Y2Ti4Ga3Ge3 in P3m1 was studied in ML-DFT (r2SCAN), where its estimated energy band gap equals 0.00 eV. Within ML-DFT (r2SCAN), Mn₂Zn₂Cr₂Ge₄O₁₇ in C2/c, no. 15 is found to have a clamped-ion dielectric permittivity ε(∞) of 4.41. Ti₂PtAs₂ in P6₃/mmc, no. 194 was studied in ML-DFT (r2SCAN), where its E_form equals -0.81 eV atom⁻¹. amorphous Zr₂₆.₉La₉.₅O₅₄.₇N₈.₉ was studied in ML-r2SCAN+rVV10 (remark: a learned potential made the glass), where its modulus of elasticity in tension equals 119 GPa. Within ML-hybrid DFT (HSE06), the (110) surface of CrVO₄ in C222₁, no. 20 (from the bulk band edges) is found to have an IP of 8.18 eV. amorphous La-Ta-Ti-O (cation ratio La:Ta:Ti = 55:38:7) was studied in ML-r2SCAN with HSE06's shift (remark: a learned potential made the glass; this method failed a lab check), where its estimated optical band gap (Tauc) equals 4.92 eV. The (112) surface of RbBe₄P₃ in P4/mmm, no. 123 (from the bulk band edges) was studied in ML-hybrid DFT (HSE06), where its IP equals 4.37 eV. The (331) surface of Re₂SnGe in Fm-3m, no. 225 was studied in ML-DFT (r2SCAN), where its WF equals 4.54 eV.